monoclinic Zr6BeAl3C8 (Pm) by ML-r2SCAN → single-crystal elastic constant C44 159.6 GPa
monoclinic Zn2MnTa2O8 (C2/c) by ML-r2SCAN+U → single-crystal elastic constant C44 62.6 GPa
La2Ir3Al5 (Ibam) by ML-r2SCAN → single-crystal elastic constant C44 62.9 GPa
orthorhombic BaMoOF4 (Pbcm) by ML-r2SCAN+U → single-crystal elastic constant C44 24.4 GPa
orthorhombic Y2NiSi (Amm2) by ML-r2SCAN → single-crystal elastic constant C44 43.2 GPa
tetragonal Hf2SnAu3 (P4mm) by ML-r2SCAN → single-crystal elastic constant C44 56.8 GPa
rhombohedral MgZr2Ge2Pt4Rh4 (R3m) by ML-r2SCAN → single-crystal elastic constant C44 65.3 GPa
hexagonal TaNbBi3Au3 (P63/mcm) by ML-r2SCAN+rVV10 → single-crystal elastic constant C44 22.9 GPa